{"formula": "Si2O3Te", "sg": "Ima2", "case": "(100) surface", "xc": "ML-r2SCAN", "surface energy per unit area [J/m2]": 1.10}
{"formula": "K7Ce3BiO11", "sg": "Cmc2_1", "xc": "ML-TASK", "estimated band gap E_g [eV]": 2.34}
{"formula": "CuZn(110) on SnO2-ended BaSnO3(001) (cubic perovskite structure)", "xc": "ML-r2SCAN+rVV10 with HSE06 band edges", "electron barrier height [eV]": -0.03}
{"formula": "K2GeTeO6", "sg": "Imma", "xc": "ML-r2SCAN+rVV10", "estimated band gap E_g [eV]": 1.16}
{"formula": "face-centered cubic Pt", "case": "isolated V solute atom", "xc": "ML-r2SCAN", "impurity solution energy relative to its pure element [eV]": -2.62}
{"formula": "Mn2SBr2", "sg": "P4/m", "xc": "ML-r2SCAN+U+rVV10", "effective mass of holes [m_e]": 2.55}
{"formula": "MgZn3Al12", "sg": "P4/mmm", "xc": "ML-r2SCAN", "formation energy [eV/atom]": 0.04}
{"formula": "Y3Al5Si", "sg": "P-62m", "xc": "ML-r2SCAN", "estimated band gap E_g [eV]": 0.00}